Estimates for ideal, clean interfaces

P63/mmc MnAs(10-10) on Fd-3m Si(100) / ML-estimated r2SCAN+rVV10 (remark: this method failed a lab check: work of separation) / W$_{sep}$: 1.92 J/m2
R3m NiS(02-21) on Pn-3m Ag2O(110) / ML-estimated r2SCAN+rVV10 (remark: this method failed a lab check: work of separation) / W$_{sep}$: 1.34 J/m2
trigonal SiO$_2$ (10$\bar{1}$0)/orthorhombic BaI$_2$ (101) stack / ML-estimated r2SCAN+rVV10 / W$_{sep}$: 0.68 J/m2
Fddd Sc2S3(001) on F-43m HoNiSb(110) / ML-estimated r2SCAN+rVV10 / W$_{sep}$: 1.18 J/m2
L12 CuAu$_3$ (110)/WC-type ZrTe (10$\bar{1}$0) stack / ML-estimated r2SCAN+rVV10 / W$_{sep}$: 1.16 J/m2
Ca (001) on TiC (001) (rock salt structure) / ML-estimated r2SCAN+rVV10 (remark: this method has passed no lab check, and failed one on pairs that react) / W$_{sep}$: 1.58 J/m2
cubic TiC (100)/trigonal Sc$_2$C (01$\bar{1}$1) stack / ML-estimated r2SCAN+rVV10 / W$_{sep}$: 2.47 J/m2
L10 MnPt (101)/hexagonal PrBr$_3$ (11$\bar{2}$0) stack / ML-estimated r2SCAN+rVV10 (remark: this method failed a lab check: work of separation) / W$_{sep}$: 0.4 J/m2
B$_{27}$-TiB (001)/hexagonal Dy (0001) stack / ML-estimated r2SCAN+rVV10 / W$_{sep}$: 3.6 J/m2
hexagonal Pd$_2$Si (0001)/tetragonal Sn (100) stack / ML-estimated r2SCAN+rVV10 / W$_{sep}$: 2.07 J/m2
cubic PbS (111)/trigonal CaZn$_2$As$_2$ (0001) stack / ML-estimated r2SCAN+rVV10 / W$_{sep}$: 0.48 J/m2
P63/mmc Pt2B(10-10) on P-3m1 CaI2(0001) / ML-estimated r2SCAN+rVV10 (remark: this method failed a lab check: work of separation) / W$_{sep}$: 0.3 J/m2
cubic V$_3$Sn (110)/hexagonal Re (10$\bar{1}$0) stack / ML-estimated r2SCAN+rVV10 / W$_{sep}$: 5.94 J/m2
δ-Ni$_2$Si (001)/scheelite-type CaZnF$_4$ (001) stack / ML-estimated r2SCAN+rVV10 (remark: this method failed a lab check: work of separation) / W$_{sep}$: 0.64 J/m2
I4/mcm Fe2B(001) on Fd-3m LiGa(111) / ML-estimated r2SCAN+rVV10 / W$_{sep}$: 2.21 J/m2
tetragonal NbP (103)/hexagonal Mo$_2$GaC (0001) stack / ML-estimated r2SCAN+rVV10 / W$_{sep}$: 4.42 J/m2
CsCl-type NdCd (100)/fcc Au (111) stack / ML-estimated r2SCAN+rVV10 / W$_{sep}$: 3.14 J/m2
tetragonal Co$_2$B (110)/tetragonal Sn (101) stack / ML-estimated r2SCAN+rVV10 / W$_{sep}$: 3.31 J/m2
monoclinic TiS$_3$ (10$\bar{1}$)/antifluorite K$_2$Te (110) stack / ML-estimated r2SCAN+rVV10 / W$_{sep}$: 0.38 J/m2
hexagonal ZrNi$_3$ (0001)/fcc Co (111) stack / ML-estimated r2SCAN+rVV10 / W$_{sep}$: 4.09 J/m2
tetragonal YSi$_2$ (001)/cubic LaCd (110) stack / ML-estimated r2SCAN+rVV10 / W$_{sep}$: 2.17 J/m2
orthorhombic TiSi (001)/zircon-type TbVO$_4$ (100) stack / ML-estimated r2SCAN+rVV10 (remark: this method failed a lab check: work of separation) / W$_{sep}$: 1.58 J/m2
marcasite-type NiSb$_2$ (101)/orthorhombic Cu$_2$SnTe$_3$ (010) stack / ML-estimated r2SCAN+rVV10 / W$_{sep}$: 0.77 J/m2
1T-PdTe$_2$ (0001)/orthorhombic PtSi (100) stack / ML-estimated r2SCAN+rVV10 / W$_{sep}$: 1.3 J/m2